Within ML-r2SCAN, PdBi3(100) (space group Im-3) is found to have a work function of 4.23 eV.

Within ML-r2SCAN, InPtAg (space group I4mm) is found to have a bare plasma frequency ωpl of 7.34 eV.